Values estimated by a neural network (not first-principles results)

Within ML-r²SCAN+rVV10 with HSE06 band edges, Ga on In's site in InAlSb2 [R3m] (in the growth that favours it most) (remark: further charges may be stable) is found to have a formation energy with the Fermi level at midgap of 0.0 eV.
Within ML-r²SCAN, Zn2CdMgTe4 [P2_1] is found to have a clamped-ion permittivity ε∞ computed with the r2SCAN functional of 6.8.
Within ML-HSE06 on a learned potential's paths, N vacancy diffusion in AgCeNSe [P4/nmm] (ion charge: -3, path: the easiest) is found to have an E_mig of 1.1 eV.
chi-Fe5C2 was studied in ML-r²SCAN (remark: without LO-TO splitting), where its highest phonon wavenumber at q = 0 (without LO–TO splitting) equals 666 cm^-1.
ZnRh4Mg3 [R-3m] was studied in ML-r²SCAN, where its bulk modulus equals 144 GPa.
Within ML-r²SCAN, Rb2ZrB2O6 [P-1] (absolute temperature 300 K) is found to have an isotopically pure lattice thermal conductivity of 1.7 W/m·K.
MoK2F6 [C2/m] was studied in ML-r²SCAN, where its electron band mass equals 18 m_0.
Mg2SiCo3 [R-3m] was studied in ML-r²SCAN, where its bulk modulus equals 128 GPa.
Within ML-HSE06, Sn16Zr7HfO48 [Cc] is found to have an εs of 15.
Pd2Ga4Mg2Hf [P6/mmm] was studied in ML-r²SCAN, where its intraband plasma frequency equals 4.7 eV.
Within ML-r²SCAN, Ga5Pd2Y4 [Amm2] is found to have a predicted VBM–CBM gap of 0.0 eV.
Within ML-r²SCAN+rVV10 with HSE06 band edges, Hf(0001)/Si2N2O(110) is found to have a Schottky barrier Φn of 3.3 eV.
Pd(001) on TiO2(101) (rutile structure) was studied in ML-r²SCAN+rVV10 with HSE06 band edges, where its Schottky barrier Φn equals 0.8 eV.
RbLiIBr6 [P1] was studied in ML-r²SCAN+rVV10, where its hole effective mass equals 6 m_0.
Within ML-r²SCAN, Ba6ZnHfB6O18 [R-3] is found to have a shear modulus μ of 38 GPa.
Co6NiCr2 [Fmmm] was studied in ML-r²SCAN, where its intraband plasma frequency equals 3.8 eV.
Within ML-r²SCAN+rVV10, amorphous Si0.1As0.15Te0.75 (remark: a learned potential made the glass) is found to have a formation energy per atom of 0.1 eV atom⁻¹.
Li2S2O5 [Ccc2] was studied in ML-r²SCAN, where its bulk modulus equals 30 GPa.
Within ML-r²SCAN with HSE06 band edges, Br at an interstitial site (Br_i) in InRuKH6 [P312] (under the most favorable growth conditions for the defect) (remark: further charges may be stable) is found to have a formation energy with the Fermi level at midgap of 3.2 eV.
The (001) facet of SeInTe [Pnma] (from the bulk band edges) was studied in ML-HSE06, where its ionization potential equals 5.6 eV.
Sr2CaCr2PbO8 [P-1] was studied in ML-r²SCAN, where its bulk modulus equals 133 GPa.
Within ML-GGA-PBEsol, the (10-1) facet of AgNiNd2 [P2_1/m] is found to have a surface formation energy of 0.9 J/m2.
The (001) facet of Sr2Nb5Si3Ir3W5 [P-1] was studied in ML-RPBE, where its E_ads of OOH (RPBE) equals 2.1 eV.
Within ML-r²SCANh, MgLiN [F-43m] is found to have a predicted VBM–CBM gap of 3.5 eV.